Predictions of a model fitted to DFT for materials that may not exist (not simulated directly):

Calculations on a film of orthorhombic Te<sub>2</sub>SO<sub>7</sub>(010) on cubic CaS(100) with ML-r2SCAN+rVV10 with HSE06 band edges yield a valence band discontinuity ΔE<sub>v</sub> (positive if higher in Te<sub>2</sub>SO<sub>7</sub>) of -3.97 eV.